compound, symmetry, system, functional, remark, result
Si2Se, Cmcm, point defect H_{i}, "an ML model of the study of a defect (r2SCAN+rVV10, against HSE06's band edges)", further charges may be stable, "defect formation energy for a midgap Fermi level, minimized over the allowed atomic chemical potentials 1.7 eV"
yttrium pyrogermanate, Fd-3m, point defect N_{O}, "an ML model of the study of a defect (r2SCAN, against HSE06's band edges)", further charges may be stable, "defect formation energy for a midgap Fermi level, minimized over the allowed atomic chemical potentials 2.7 eV"
SbAs3Se6, P21/m, "point defect N_{Sb}, defect formation energy minimized over growth conditions", ML-r2SCAN+rVV10 with HSE06 band edges, further charges may be stable, ΔHf (EF = E_VBM + Eg/2) 2.1 eV
AgGeSbO5, C2/c, "point defect Ga_{Sb}, defect formation energy minimized over growth conditions", ML-r2SCAN with HSE06 band edges, further charges may be stable, ΔHf (EF = E_VBM + Eg/2) 2.5 eV
FrRb2SrAg3P4, P3, "point defect Rb_{Fr}, defect formation energy minimized over growth conditions", ML-r2SCAN+rVV10 with HSE06 band edges, further charges may be stable, ΔHf (EF = E_VBM + Eg/2) 0.0 eV
hafnium nitride iodide, P4/nmm, "point defect V_{Hf}, defect formation energy minimized over growth conditions", ML-r2SCAN+rVV10 with HSE06 band edges, further charges may be stable, ΔHf (EF = E_VBM + Eg/2) 5.0 eV
silica, Cc, "point defect Sb_{O}, defect formation energy minimized over growth conditions", ML-r2SCAN with HSE06 band edges, further charges may be stable, ΔHf (EF = E_VBM + Eg/2) 3.8 eV
YLaSe3, P21/m, "point defect Pb_{La}, defect formation energy minimized over growth conditions", ML-r2SCAN+rVV10 with HSE06 band edges, further charges may be stable, ΔHf (EF = E_VBM + Eg/2) 0.7 eV
tungsten sulfoselenide, P-3m1, "point defect F_{Se}, defect formation energy minimized over growth conditions", ML-r2SCAN+rVV10 with HSE06 band edges, further charges may be stable, ΔHf (EF = E_VBM + Eg/2) 1.7 eV
MgZnGe2P4, I-4, "point defect Si_{P}, defect formation energy minimized over growth conditions", ML-r2SCAN with HSE06 band edges, further charges may be stable, ΔHf (EF = E_VBM + Eg/2) 1.8 eV
GeSi2O6, C2/c, "H on O's site, in the growth that favours it most", ML-r2SCAN with HSE06 band edges, further charges may be stable, ΔHf (EF = E_VBM + Eg/2) 1.5 eV
lutetium oxyfluoride, R-3m, "point defect Na_{Lu}, defect formation energy minimized over growth conditions", ML-r2SCAN with HSE06 band edges, further charges may be stable, ΔHf (EF = E_VBM + Eg/2) -0.4 eV
BaLa2Sc2O7, P42/mnm, "K on Ba's site, in the growth that favours it most", ML-r2SCAN with HSE06 band edges, further charges may be stable, ΔHf (EF = E_VBM + Eg/2) -0.8 eV
MgAlIrS4, Imma, "Ir vacancy, in the growth that favours it most", ML-r2SCAN+rVV10 with HSE06 band edges, further charges may be stable, ΔHf (EF = E_VBM + Eg/2) 2.0 eV
cadmium selenide, F-43m, "point defect Zn_{Cd}, defect formation energy minimized over growth conditions", ML-r2SCAN+rVV10 with HSE06 band edges, further charges may be stable, ΔHf (EF = E_VBM + Eg/2) 0.0 eV
RaPr2CuO5, Pbam, "O vacancy, in the growth that favours it most", ML-r2SCAN with HSE06 band edges, further charges may be stable, ΔHf (EF = E_VBM + Eg/2) 1.3 eV